# Approximate values from a learned model for materials that may not exist

ML-r2SCAN+rVV10 run on Fr4Cs3RbSc8O16 (P2) finished: incompressibility = 56 GPa
ML-DFT-r2SCAN run on Zn4Cr3SeO16 (10-3) (P2_1/c), from the bulk band edges finished: ionisation energy = 8.1 eV
ML-r2SCAN+rVV10 run on amorphous Ca71Hf29 oxide (remark: a learned potential made the glass) finished: mass density ρm = 4.9 g/cm3
ML-DFT-r2SCAN run on Ti3Co4Cu11Sn3 (P-3m1) finished: rigidity modulus = 51 GPa
ML-DFT-r2SCAN run on a-Si29.5La3.4Ti1O66.1 (remark: a learned potential made the glass) finished: dielectric constant κ (static) = 5.3
ML-DFT-r2SCAN run on Cs2H2V2O7 (C2/c) (remark: without LO-TO splitting) finished: top zone-centre optical mode = 3024 cm-1
ML-DFT-r2SCAN run on elpasolite Cs2NaSmF6 finished: CBM effective mass = 0.5 m0
ML-DFT-r2SCAN run on TiSi on ZnTe(001) finished: interface energy per unit area = 0.9 J m⁻²